Machine-learning estimates, not calculations

{"formula": "tetragonal PrOI(001) with a hexagonal Tm(10-10) overlayer", "xc": "estimated r²SCAN+rVV10", "remark": "this method failed a lab check: work of separation", "interface separation energy [J m-2]": 0.61}
{"formula": "P-3m1 NiTe2(0001) on Pnnm NiSb2(010)", "xc": "estimated r²SCAN+rVV10", "interface separation energy [J m-2]": 0.62}
{"formula": "tetragonal PaAs2(001) with a tetragonal Zr5Te4(100) overlayer", "xc": "estimated r²SCAN+rVV10", "interface separation energy [J m-2]": 0.54}
{"formula": "cubic PbF2(111) with a trigonal MgO2H2(0001) overlayer", "xc": "estimated r²SCAN+rVV10", "interface separation energy [J m-2]": 0.37}
{"formula": "P3121 GaAsO4(01-12) on Fm-3m HoN(100)", "xc": "estimated r²SCAN+rVV10", "interface separation energy [J m-2]": 1.41}
{"formula": "α-GaGeTe(0001) with an orthorhombic SrCaSn(100) overlayer", "xc": "estimated r²SCAN+rVV10", "interface separation energy [J m-2]": 0.51}
{"formula": "trigonal La2O3(01-11) with a hexagonal NiSb(0001) overlayer", "xc": "estimated r²SCAN+rVV10", "remark": "this method failed a lab check: work of separation", "interface separation energy [J m-2]": 1.86}
{"formula": "hexagonal NbAu2(10-10) with a L12 NbRh3(110) overlayer", "xc": "estimated r²SCAN+rVV10", "interface separation energy [J m-2]": 5.03}
{"formula": "rhombohedral RbDyO2(0001) with a B2 TmTl(111) overlayer", "xc": "estimated r²SCAN+rVV10", "remark": "this method failed a lab check: work of separation", "interface separation energy [J m-2]": 0.44}
{"formula": "B-terminated AlB2(0001) covered by K(110)", "xc": "estimated r²SCAN+rVV10", "remark": "this method has passed no lab check, and failed one on pairs that react", "work of interfacial separation per unit area [J m-2]": 1.51}
{"formula": "orthorhombic TiSi(110) with a hexagonal close-packed Os(0001) overlayer", "xc": "estimated r²SCAN+rVV10", "interface separation energy [J m-2]": 4.28}
{"formula": "tetragonal ZnSnP2(110) with a cubic HfRu(110) overlayer", "xc": "estimated r²SCAN+rVV10", "remark": "this method failed a lab check: work of separation", "interface separation energy [J m-2]": 2.82}
{"formula": "triclinic HfZrO4(001) [baddeleyite (001)] with an α-Ga(001) overlayer", "xc": "estimated r²SCAN+rVV10", "remark": "this method failed a lab check: work of separation", "interface separation energy [J m-2]": 0.89}
{"formula": "cubic PbS(111) with a hexagonal MoP(10-11) overlayer", "xc": "estimated r²SCAN+rVV10", "remark": "this method failed a lab check: work of separation", "interface separation energy [J m-2]": 1.02}
{"formula": "R-3m HgIn(10-14) on Pmc21 InGaN2(100) [wurtzite (11-20)]", "xc": "estimated r²SCAN+rVV10", "remark": "this method failed a lab check: work of separation", "interface separation energy [J m-2]": 1.5}
{"formula": "cubic Cu3VS4(110) with a tetragonal Ga2AsP(112) [zincblende (110)] overlayer", "xc": "estimated r²SCAN+rVV10", "interface separation energy [J m-2]": 1.01}